Estimated by a model fitted to DFT

Q: What does ML-predicted r2SCAN+rVV10 give for 3C-Ag (111) on top of tetragonal MnIr (101)?
A: The work of separation is 2.71 J/m².

Q: What does ML-predicted r2SCAN+rVV10 give for B3 AlSb (110) on top of cubic NaF (100)?
A: The work of separation is 0.24 J/m².

Task: estimate the ML-predicted r2SCAN+rVV10 result for cubic ZnS (110) on top of chalcopyrite AgInTe2 (110).
Answer: work of separation 0.25 J/m²

Q: What does ML-predicted r2SCAN+rVV10 give for Pm-3m NiAl(110) on P213 PtAl(110)?
A: The work of separation is 3.12 J/m².

Q: What does ML-predicted r2SCAN+rVV10 give for Li(110) on Nb2C(01−11) (anti-CdI2 structure) (remark: this method has passed no lab check, and failed one on pairs that react)?
A: The work of separation is 1.98 J/m².

Task: estimate the ML-predicted r2SCAN+rVV10 result for body-centered cubic W (110) on top of face-centered cubic Rh (111).
Answer: work of separation 5.93 J/m²

Q: What does ML-predicted r2SCAN+rVV10 give for cubic Co2MnGa (100) on top of tetragonal Ca4As2O (001) (remark: this method failed a lab check: work of separation)?
A: The work of separation is 1.61 J/m².

Q: What does ML-predicted r2SCAN+rVV10 give for tetragonal Hf3Te2 (001) on top of scheelite-type SrZnF4 (001) (remark: this method failed a lab check: work of separation)?
A: The work of separation is 0.44 J/m².

Task: estimate the ML-predicted r2SCAN+rVV10 result for cubic GeTe (111) on top of rhombohedral BaSnF6 (11-20).
Answer: work of separation 0.29 J/m²

Task: estimate the ML-predicted r2SCAN+rVV10 result for a Na (110)/MoC (10−10) stack (remark: this method has passed no lab check, and failed one on pairs that react).
Answer: work of separation 1.78 J/m²

Q: What does ML-predicted r2SCAN+rVV10 give for cubic HfO2 (110) on top of antifluorite K2S (110)?
A: The work of separation is 1.42 J/m².

Task: estimate the ML-predicted r2SCAN+rVV10 result for CrSi2-type NbGe2 (0001) on top of rhombohedral NiTiO3 (0001) (remark: this method failed a lab check: work of separation).
Answer: work of separation 1.82 J/m²